At the ML-r²SCAN+rVV10 level, Pm-3m Ti3InN(100) on P212121 GeF2(100) (remark: this method failed a lab check) shows a work per unit area to separate the interface into two free surfaces of 2.4 J/m^2.
At the ML-r²SCAN+rVV10 with HSE06 band edges level, the monoclinic ZrSe3(001)/rhombohedral AgScO2(01-12) heterojunction shows a VBM of ZrSe3 relative to AgScO2 of 0.1 eV.
At the ML-r2SCAN meta-GGA level, La6Mg5Sb in Cmmm, No. 65 shows an estimated bandgap energy of 0.0 eV.
At the ML-r2SCAN meta-GGA level, MgO4SiZn in Pnma, No. 62 shows an effective mass of holes of 2.9 m_0.
According to ML-r2SCAN meta-GGA, AuCu on InP(001) has an interface energy of 0.6 J/m^2.
At the ML-r²SCAN+rVV10 level, Bi4Nb2O11 in R-3, No. 148 shows an effective mass of holes of 3.2 m_0.
At the ML-r²SCAN+rVV10 with HSE06 band edges level, the monolayer Bi2Se3/ZrSiTe interface (remark: this method failed a lab check) shows an n-SBH of -0.4 eV.
According to ML-r2SCAN meta-GGA, Ba3Ge3Re2 in Cmcm, No. 63 has a bulk elastic modulus of 42 GPa.
At the ML-r²SCAN+U level, YFeO2F3 in P1 shows an effective mass of holes of 9 m_0.
At the ML-r2SCAN meta-GGA level, the InSi16Zr15 (010) surface in Cm, No. 8 shows an electron work function of 3.9 eV.
According to an ML model of a dielectric-dependent hybrid + SOC, a β-Ga2O3/β-Ga1.75Al0.25O3 heterostructure, coherently strained to (−201)-oriented β-Al1.25In0.25Ga0.5O3 (remark: this method failed a lab check) has a CBM of β-Al0.25Ga1.75O3 relative to β-Ga2O3 of 0.2 eV.
According to ML-r2SCAN meta-GGA, As9Cl5Ga18Se9 in Pnnm, No. 58 has a formation energy per atom of -0.7 eV per atom.
At the ML-r²SCAN+U and HSE06 level, Fe2O6Ra3 in I4/mmm, No. 139 shows a static εr of 20.
According to ML-r2SCAN meta-GGA, PdScW in Pmmm, No. 47 has a G-modulus of 60 GPa.
According to ML-r2SCAN meta-GGA, CoGeTa4 in P4/mcc, No. 124 has a plasma frequency of 2.5 eV.
According to ML-r²SCAN+rVV10, the Rb3Se4Ta (110) surface in I-43m, No. 217 has a VBM depth below vacuum of 4.3 eV.